Approximate values from a learned model for possibly hypothetical materials (not simulated directly).

IrP3 (100) (Im-3) on top of Ge (111) (Fd-3m) by ML-r²SCAN+rVV10 with HSE06 band edges => valence band step from Ge to IrP3 0.48 eV
SiC (110) (F-43m) on top of PbTiO3 (100) (Pm-3m) by ML-r²SCAN+rVV10 with HSE06 band edges => valence band step from PbTiO3 to SiC 1.35 eV
SrSe (100) (Fm-3m) on top of InP (110) (F-43m) by ML-r²SCAN+rVV10 with HSE06 band edges => valence band step from InP to SrSe -0.45 eV
P63/mmc WSe2(0001) on Fm-3m Na2S(111) by ML-r²SCAN+rVV10 with HSE06 band edges => valence band step from Na2S to WSe2 -0.02 eV
MgGeN2 (010) (Pna21) on top of Sr3P4 (100) (Fdd2) by ML-r²SCAN+rVV10 with HSE06 band edges => valence band step from Sr3P4 to MgGeN2 -1.76 eV
P42/mnm FeGa3(001) on Fd-3m C(100) by ML-r²SCAN+rVV10 with HSE06 band edges => valence band step from C to FeGa3 0.55 eV
Bi2OS2 (001) (P4/nmm) on top of CuGaSe2 (101) (I-42d) by ML-r²SCAN+rVV10 with HSE06 band edges => valence band step from CuGaSe2 to Bi2OS2 -0.50 eV
CdP2 (100) (Pna21) on top of Na2Se (111) (Fm-3m) by ML-r²SCAN+rVV10 with HSE06 band edges => valence band step from Na2Se to CdP2 1.05 eV